* FeNi3(111) (Pm-3m) on LuMg(110) (Pm-3m): ML-r2SCAN+rVV10 (remark: this method failed a lab check) work of interfacial separation 3.6 J m⁻²
* Rb6Ta4S25 (C2/c), temperature: 300: ML-r2SCAN+rVV10 mean κ_lat at 300 K with no phonon–isotope scattering (r2SCAN phonon BTE) 0.5 W/(m K)
* TbCu(TeO3)2Cl (P21/c): ML-r2SCAN+U (remark: 4f levels left out) predicted band gap 2.4 eV
* Zn0.0625Cd0.0625Mg0.875S–Cd0.5Zn0.5S heterointerface (substrate: Ge(110)): ML-HSE06 with spin–orbit coupling (remark: this method failed a lab check) valence band offset (Zn0.0625Cd0.0625Mg0.875S relative to Zn0.5Cd0.5S) -0.8 eV
* Hg2W3Se2S4 (P-3m1): ML-HSE06 predicted band gap 0.6 eV
* O-doped W at 450 K: ML-r2SCAN Gibbs free energy of grain boundary segregation -3.2 eV
* CaZnHf2O6 (R3), temperature: 300: ML-r2SCAN mean κ_lat at 300 K with no phonon–isotope scattering (r2SCAN phonon BTE) 4 W/(m K)
* NiMnO2 (R-3m): ML-r2SCAN+U G 82 GPa
* Pr2Fe17C3 (R-3m), (0001) facet: ML-r2SCAN WF 3.3 eV
* Bi(IO3)(WO4) (P21/c): ML-r2SCAN bulk modulus K 57 GPa
* CaZn3Se4 (P-43m), Al on Zn's site: ML-r2SCAN with HSE06 band edges (remark: further charges may be stable) ε(+1/0) − Ev 2.5 eV
* Ba2CaNb2P6O24 (P1): ML-r2SCAN bulk modulus K 49 GPa
* silver aluminum diselenide (AgAlSe2) (P-4m2), silver vacancy hopping, ion charge: 1, path: the easiest: ML-HSE06 on a learned potential's paths migration energy 0.3 eV
* Y2MgZn2 (R-3): ML-r2SCAN unscreened plasma frequency 2.7 eV
* Sc3InP4O16 (P3m1), temperature: 300: ML-r2SCAN mean κ_lat at 300 K with no phonon–isotope scattering (r2SCAN phonon BTE) 4 W/(m K)
* SrScRh2Ge2 (P-3m1): ML-r2SCAN predicted band gap 0.0 eV
* amorphous Hf58La23Ni19 oxide: ML-r2SCAN with HSE06's shift (remark: a learned potential made the glass; this method failed a lab check) predicted Tauc gap 4.9 eV
* Au3Cu/AlAs(001): ML-r2SCAN interfacial energy σ 0.5 J m⁻²
* Lu2Hf4Ga3N3 (Cmcm), (010) facet: ML-r2SCAN WF 3.9 eV
* Sr3Cu2MoC4O16 (P-1): ML-r2SCAN ΔEf -2.0 eV/atom
* KH3P2O6 (P21/c): ML-G0W0 with spin-orbit coupling predicted band gap 9.7 eV
* Ba2HoInSe5 (Cmc21): ML-r2SCAN+rVV10 (remark: without LO-TO splitting) top zone-centre optical mode 245 cm⁻¹
* RuGa2Te2 (R-3m): ML-r2SCAN ΔEf -0.2 eV/atom
* Al(111)/Ta-ended Ta2N(0001) interface: ML-r2SCAN+rVV10 (remark: this method failed a lab check) work of separation (WoS) 4.3 J m⁻²